Q: What does ML-r²SCAN+rVV10 give for the (11-20) surface of CdTiSnS4Br2 [P3m1]?
A: The surface energy is 0.50 J/m².

Task: estimate the ML-r²SCAN+rVV10 result for amorphous In31Sn28Ga21Al20 oxide (remark: a learned potential made the glass).
Answer: formation energy -2.08 eV/atom

Q: What does ML-r²SCAN+rVV10 give for Pm-3m LaPb3(110) on Pm-3m BaNbO3(110) (remark: this method failed a lab check)?
A: The work of separation is 1.23 J/m².

Task: estimate the ML-r²SCAN+rVV10 with HSE06 band edges result for the ML MoSSe (S side down)/Al (100) interface (remark: this method failed a lab check).
Answer: electron barrier 0.39 eV